Predictions of a model fitted to DFT (not calculations)

Within ML-r²SCAN+rVV10, amorphous 57.3SrO–38.5ZrO$_{2}$–4.2Y$_{2}$O$_{3}$ (mol%) (remark: a learned potential made the glass) is found to have a formation energy per atom (E$_{form}$) of -3.4 eV/atom.

Within ML-r²SCAN+rVV10, amorphous Si$_{59}$H$_{17}$N$_{16}$C$_{8}$ (mass density 2.417 g cm⁻³) (remark: a learned potential made the glass) is found to have a formation energy per atom (E$_{form}$) of -0.1 eV/atom.

amorphous Zr57Ta39Ni4 was studied in ML-r2SCAN (remark: a learned potential made the glass), where its formation energy per atom (E$_{form}$) equals 0.1 eV/atom.

Within ML-r²SCAN+rVV10, amorphous TaO$_{1.073}$N$_{0.951}$ (remark: a learned potential made the glass) is found to have a formation energy per atom (E$_{form}$) of -2.2 eV/atom.

amorphous Hf53Te35Nb12 oxide was studied in ML-r²SCAN+rVV10 (remark: a learned potential made the glass), where its formation energy per atom (E$_{form}$) equals -2.7 eV/atom.

amorphous 59.5Bi$_{2}$O$_{3}$–12.9Nb$_{2}$O$_{5}$–17.2PbO–10.3WO$_{3}$ (mol%) was studied in ML-r²SCAN+rVV10 (remark: a learned potential made the glass), where its formation energy per atom (E$_{form}$) equals -1.7 eV/atom.

Within ML-r²SCAN+rVV10, amorphous Al$_{0.69}$B$_{0.31}$O$_{0.6}$N$_{0.6}$ (remark: a learned potential made the glass) is found to have a formation energy per atom (E$_{form}$) of -2.1 eV/atom.

Within ML-r²SCAN+rVV10, amorphous Zr56Ta26Ag14Nb4 oxide (remark: a learned potential made the glass) is found to have a formation energy per atom (E$_{form}$) of -3.2 eV/atom.

amorphous 65.6SnO$_{2}$–22.6SiO$_{2}$–9.2ZnO–2.6In$_{2}$O$_{3}$ (mol%) was studied in ML-r²SCAN+rVV10 (remark: a learned potential made the glass), where its formation energy per atom (E$_{form}$) equals -2.0 eV/atom.

Within ML-r²SCAN+rVV10, amorphous 59.1SiO$_{2}$–25.8Al$_{2}$O$_{3}$–15.1HfO$_{2}$ (mol%) (remark: a learned potential made the glass) is found to have a formation energy per atom (E$_{form}$) of -3.1 eV/atom.

amorphous 59GeO$_{2}$–37BaO–4HfO$_{2}$ (mol%) was studied in ML-r²SCAN+rVV10 (remark: a learned potential made the glass), where its formation energy per atom (E$_{form}$) equals -2.4 eV/atom.

amorphous P34Mo27Sn20Mg19 oxide was studied in ML-r²SCAN+rVV10 (remark: a learned potential made the glass), where its formation energy per atom (E$_{form}$) equals -2.4 eV/atom.